Surrogate-model predictions for known or invented materials (not calculations)

With ML-DFT-r2SCAN, we obtain for Sr2Zn8In3Sn3 (Fmm2) a L* (CIELAB colour) of 87.1.

Calculations on Si3Te4 (C2/m) with ML-r2SCAN+rVV10 yield a L* (CIELAB colour) of 72.9.

Calculations on NiAg3 (R-3m, no. 166) with ML-DFT-r2SCAN yield a L* (CIELAB colour) of 85.8.

Calculations on BaPd12 (I4/mmm, no. 139) with ML-DFT-r2SCAN yield a L* (CIELAB colour) of 81.0.